| Formula | Symmetry | System | Theory | Remark | Result |
|---|---|---|---|---|---|
| SrAl2S4 | Cmcm | F on S's site | ML-r²SCAN+rVV10 with HSE06 band edges | further charges may be stable | transition level above valence band (0/-1) 3.11 eV |
| tetragonal Ba2ZrO4(001)/cubic CsCl(110) stack, lattice match 2 | - | - | ML-r²SCAN+rVV10 | this method failed a lab check | work of separation 0.36 J/m² |
| amorphous Ta48Ti36Nb16 oxide | - | - | ML-DFT-r2SCAN | a learned potential made the glass | static dielectric constant 23.1 |
| double-layer TiOBr | - | - | ML-r²SCAN+rVV10 | this method failed a lab check | work of separation 0.232 J/m² |
| osmium gallium antimonide (Os3Ga2Sb5) | #217 | - | ML-r²SCAN+rVV10 | - | bulk modulus 149 GPa |
| amorphous In31Ge17S52 | - | - | ML-r²SCAN+rVV10 | a learned potential made the glass | formation energy -0.44 eV/atom |
| a-La0.47Ti0.38Lu0.15O1.69 | - | - | ML-r²SCAN+rVV10 | a learned potential made the glass | formation energy -3.64 eV/atom |
| amorphous Si9S60Se31 | - | - | ML-DFT-r2SCAN | a learned potential made the glass | static dielectric constant 5.33 |
| intermetallic RuNi3 | #194 | Ni hopping between interstitial positions, path: the easiest | ML-r²SCAN on a learned potential's paths | - | migration barrier 0.35 eV |
| C6H8O2N3Cl | #14 | - | ML-GW (G0W0@r²SCAN) | - | estimated band gap 5.34 eV |
| aluminum vanadium sulfide (AlV3S9) | #11 | - | ML-r²SCAN+rVV10 | - | shear modulus 21.2 GPa |
| monolayer MoSSe (Se side down) on Ti2CCl2 | - | - | ML-r²SCAN+rVV10 | - | unrelaxed work of separation 0.29 J/m² |